Estimates from a network trained on simulations.

With ML-DFT-r2SCAN, we obtain for Pr4Rh8P9 (P42/m) an imaginary part of the interband dielectric function at 1 eV of 24.8. With ML-DFT-r2SCAN, we obtain for Ca₂MgPt₂Ge₃ (Cm) an imaginary part of the interband dielectric function at 1 eV of 25.7. Calculations on Cs₁₅Au₁₆ (Pmm2) with ML-DFT-r2SCAN yield an imaginary part of the interband dielectric function at 1 eV of 3.08. With ML-DFT-r2SCAN, we obtain for La₃Mg₂Al (P3̄m1) an imaginary part of the interband dielectric function at 1 eV of 31.2. Calculations on IrRh₄Al₅ (P4/mmm) with ML-DFT-r2SCAN yield an imaginary part of the interband dielectric function at 1 eV of 25.4. With ML-DFT-r2SCAN, we obtain for Sc₂Cu₂Sn (C2/c) an imaginary part of the interband dielectric function at 1 eV of 36.7. With ML-DFT-r2SCAN, we obtain for Pt₃Ga₂Au (Cmcm) an imaginary part of the interband dielectric function at 1 eV of 25.3. With ML-DFT-r2SCAN, we obtain for Ca₂Mg₇Sc₇In₄₂Au₃ (R3m) an imaginary part of the interband dielectric function at 1 eV of 64. With ML-DFT-r2SCAN, we obtain for Nb₅Ru₄Zn (P3̄m1) an imaginary part of the interband dielectric function at 1 eV of 46.8. Calculations on Ba2In6CuSi (R-3m) with ML-DFT-r2SCAN yield an imaginary part of the interband dielectric function at 1 eV of 45.2. With ML-DFT-r2SCAN, we obtain for Ti₃CuO (Cmcm) an imaginary part of the interband dielectric function at 1 eV of 32.0. Calculations on Y₂AuPd (Fm3̄m) with ML-DFT-r2SCAN yield an imaginary part of the interband dielectric function at 1 eV of 8.2. With ML-DFT-r2SCAN, we obtain for ordered Ba₀.₇₅Sr₀.₂₅Hf₂Al₀.₂₅In₀.₇₅ (P3m1) an imaginary part of the interband dielectric function at 1 eV of 29.1. With ML-DFT-r2SCAN, we obtain for La₄Pt₃Zn (Pmm2) an imaginary part of the interband dielectric function at 1 eV of 30.7. With ML-DFT-r2SCAN, we obtain for Sr₄La₈Ho₃Pt₃ (P4/mmm) an imaginary part of the interband dielectric function at 1 eV of 33.6. Calculations on Dy7NbSi8Ir7Os (Pnma) with ML-DFT-r2SCAN yield an imaginary part of the interband dielectric function at 1 eV of 22.6.